Estimated by a model fitted to DFT

We ran ML-predicted r2SCAN+rVV10 on the hexagonal ScTe(10-10)/orthorhombic Rb2Se3(110) interface (remark: this method failed a lab check: work of separation) and found that its work of separation is 0.4 J/m².
When P63/mmc Ti(0001) on P63/mmc Li3P(0001) is calculated with ML-predicted r2SCAN+rVV10 (remark: this method failed a lab check: work of separation), the work of separation is 1.6 J/m².
When the rhombohedral Ti2O3(11-20)/B2 TmTl(111) interface is calculated with ML-predicted r2SCAN+rVV10, the work of separation is 2.1 J/m².
When the cubic NaF(100)/cubic RbI(100) interface is calculated with ML-predicted r2SCAN+rVV10, the work of separation is 0.2 J/m².
When F-43m InSb(100) on P21/c Ba3P14(010) is calculated with ML-predicted r2SCAN+rVV10, the work of separation is 0.7 J/m².
We ran ML-predicted r2SCAN+rVV10 on the Os(0001)/Y-terminated YB2(11−21) (aluminium diboride structure) interface (remark: this method has passed no lab check, and failed one on pairs that react) and found that its work of separation is 2.8 J/m².
We ran ML-predicted r2SCAN+rVV10 on the tetragonal BaNb4O6(001)/tetragonal Ba2CaWO6(001) interface (remark: this method failed a lab check: work of separation) and found that its work of separation is 2.7 J/m².
We ran ML-predicted r2SCAN+rVV10 on the antiferroelectric PbZrO3(100)/cubic CsPbCl3(110) interface and found that its work of separation is 0.4 J/m².